To the reader: each result here is what a machine-learned model estimates the named functional would give, not a calculation or measurement. Some random noise has been added.

ML-estimated r2SCAN meta-GGA predicts the relaxed work of separation for a layer of In(101) on a substrate of Mo2N(100) (anti-anatase type) with carbon at a coverage of 0.43 ML sandwiched between them (remark: not checked against measurements) to be 0.25 J/m2.
In the case of an interstitial copper atom held at a vacancy with two In on neighbouring lattice sites in Ge, the neutral-interstitial binding energy from ML-estimated HSE06 hybrid DFT is about 2.5 eV.
With exchange and correlation described by ML-estimated r2SCAN meta-GGA, the minimum segregation energy (interface minus semiconductor interior, at the most favourable site) for one chlorine atom in an interstitial position at the plane of contact between Au and Ge(110) (remark: an idealized interface) is -2.8 eV.
ML-estimated r2SCAN meta-GGA predicts the segregation energy (energy change on moving the dopant from inside the semiconductor to its most stable interface site) for an interstitial fluorine atom at the interface of Si(111) with an overlayer of ZrIr3 (remark: an idealized interface) to be -1.7 eV.
Result for the interface between Ir(111) and BaO-terminated BaSnO3(001) (cubic perovskite type) containing boron at a coverage of 0.19 ML (remark: not checked against measurements), ML-estimated r2SCAN meta-GGA level, relaxed separation work (lower of the values for leaving the impurity on the film or on the substrate): 1.7 J/m2.
For an interface between Ta2Co and Si(111) containing one titanium atom in an interstitial position (remark: an idealized interface), ML-estimated r2SCAN meta-GGA gives the solute segregation energy (energy with the dopant at its preferred interface site less that with it in the semiconductor) as -2.10 eV.
If ML-estimated r²SCAN+rVV10 is used for the interface between Cu(111) and TiSi-terminated Ti5Si3(0001) (Mn5Si3 type) containing a sheet density of 6.3e14 boron atoms per cm² (remark: this method has passed no lab check, and failed one on pairs that react), the resulting relaxed separation work is about 3.39 J/m2.
Within ML-estimated HSE06 hybrid DFT, the interstitial detachment energy (cost of moving the added interstitial far from the cluster, all species neutral) for an interstitial platinum atom attached to a cluster of four N substituted next to a vacancy in α-Ge comes to 1.0 eV.
Within ML-estimated r2SCAN meta-GGA, the interface segregation energy (referenced to the dopant inside the semiconductor, negative if the best interface site attracts it) for the niobium interstitial at the boundary between Si(110) and a film of Sn (white tin) (remark: an idealized interface) comes to -1.6 eV.
For Cd on La's site next to H on O's site in rhombohedral LaAlO3 (R-3c), the ML-estimated HSE06 hybrid DFT pairing energy for neutral pair from neutral constituents (energy released on pairing) is 1.1 eV.
Evaluating the pair binding energy (> 0 is attractive) for neutral defects for interstitial Nb next to interstitial W in C (Fd-3m) with ML-estimated HSE06 hybrid DFT gives 5.1 eV.
For reference, the ML-estimated HSE06 hybrid DFT Eb for neutral defects (positive means attraction) for O-site Cl adjacent to Ce-site Zn in ceria (CeO₂) is 4.1 eV.
The segregation energy (negative when the best interface site is more stable than a site inside the semiconductor) that ML-estimated r2SCAN meta-GGA assigns to interstitial zinc at the Hf/Si(110) interface (remark: an idealized interface) is -2.48 eV.
For a complex of a substitutional Nb impurity and an interstitial Mn atom (Nb_Ge–Mn_i) in Ge, ML-estimated HSE06 hybrid DFT gives the pairing energy (energy cost of separating the pair) for neutral defects as 1.6 eV.
